Estimated by a model fitted to DFT

surrogate HSE gives As on O's site next to F on O's site in MgO (Fm-3m) (remark: shallow levels aren't counted) an E(+/0) - E_VBM of 2.62 eV.
surrogate HSE gives a beryllium interstitial neighboring a silicon-on-zinc substitution in wurtzite zinc(II) oxide (P63mc, No. 186) (remark: shallow levels aren't counted) an E(4+/2+) - E_VBM of 2.02 eV.
ML-predicted HSE predicts that Se on O's site next to interstitial Ga in β-Ga2O3 (C2/m) (remark: shallow levels aren't counted) has an E(5+/3+) - E_VBM of 0.71 eV.
ML-predicted HSE gives Ca on Al's site next to Fe on Al's site in wurtzite AlN (P63mc) (remark: shallow levels aren't counted) an E(0/-) - E_VBM of 1.31 eV.
ML-predicted HSE predicts that a lithium-on-hafnium substitution neighboring a carbon-on-oxygen substitution in monoclinic ordered Hf0.5Zr0.5O2 (Pc, No. 7) (compositionally ordered alloy) (remark: shallow levels aren't counted) has an E(3+/+) - E_VBM of 2.81 eV.
surrogate HSE gives a tungsten-on-gallium substitution neighboring a germanium-on-indium substitution in monoclinic IGZO (P2/m, No. 10) (compositionally ordered alloy) (remark: shallow levels aren't counted) an E(4+/3+) - E_VBM of 1.82 eV.
estimated HSE gives a hydrogen interstitial neighboring a zirconium-on-hafnium substitution in m-hafnia (remark: shallow levels aren't counted) an E(+/-) - E_VBM of 4 eV.
estimated HSE predicts that a scandium-on-silicon substitution neighboring a phosphorus-on-silicon substitution in sinoite (disilicon dinitride oxide) (remark: shallow levels aren't counted) has an E(0/2-) - E_VBM of 5.29 eV.
surrogate HSE predicts that a lanthanum-on-tungsten substitution neighboring an aluminum-on-tungsten substitution in 2H-tungsten disulphide (remark: shallow levels aren't counted) has an E(2-/3-) - E_VBM of 1.26 eV.
ML-HSE predicts that a silicon-on-oxygen substitution neighboring a fluorine-on-oxygen substitution in bixbyite indium(III) oxide (Ia-3, No. 206) (remark: shallow levels aren't counted) has an E(5+/3+) - E_VBM of 1.52 eV.
surrogate HSE predicts that P on Ge's site next to Se on Ge's site in diamond-cubic Ge (Fd-3m) (remark: shallow levels aren't counted) has an E(2+/+) - E_VBM of 0.2 eV.
ML-HSE predicts that a zirconium-on-strontium substitution neighboring a carbon-on-titanium substitution in antiferrodistortive STO (remark: shallow levels aren't counted) has an E(2+/0) - E_VBM of 3.3 eV.